Values estimated by a neural network for materials that may not exist (not calculations)

- Ga2AsSb (110)/Cr3Si interface: ML-r2SCAN specific interfacial energy 1.99 J/m^2
- film of ThSe2 (100) on SiS2 (010): ML-r2SCAN+rVV10 with HSE06 band edges valence-band offset (ThSe2 minus SiS2) 0.64 eV
- KNbO3/Ba0.5Pb0.5TiO3 on SrTiO3(001): an ML model of a dielectric-dependent hybrid+SOC (remark: this method failed a lab check) conduction-band offset (Ba0.5Pb0.5TiO3 minus KNbO3) 0.52 eV
- In2AsP (001)/Cr3Ge interface: ML-r2SCAN specific interfacial energy 1.45 J/m^2